Learned estimates of DFT results for materials that may not exist (not simulated directly).

We ran ML-DFT (r2SCAN) on ScRhSi [No. 62] and found that its first moment of the normalized phonon density of states is 227 cm⁻¹.

When NaLa<sub>2</sub>GaGeSe<sub>7</sub> [No. 173] is calculated with ML-r2SCAN+rVV10, the first moment of the normalized phonon density of states is 141 cm⁻¹.

When La<sub>3</sub>Co<sub>2</sub>O<sub>6</sub> [No. 139] is calculated with ML-r2SCAN+U, the first moment of the normalized phonon density of states is 262 cm⁻¹.

We ran ML-DFT (r2SCAN) on MgRh<sub>2</sub>Se<sub>4</sub> [No. 189] and found that its first moment of the normalized phonon density of states is 177 cm⁻¹.

We ran ML-DFT (r2SCAN) on HfSc<sub>3</sub>N<sub>4</sub> [No. 221] and found that its first moment of the normalized phonon density of states is 374 cm⁻¹.

We ran ML-DFT (r2SCAN) on GdIrO<sub>3</sub> [No. 14] and found that its first moment of the normalized phonon density of states is 325 cm⁻¹.

We ran ML-r2SCAN+U on MnSn<sub>2</sub>O<sub>5</sub> [No. 15] and found that its first moment of the normalized phonon density of states is 352 cm⁻¹.

When NaLu<sub>2</sub>AgO<sub>4</sub> [No. 164] is calculated with ML-r2SCAN+rVV10, the first moment of the normalized phonon density of states is 280 cm⁻¹.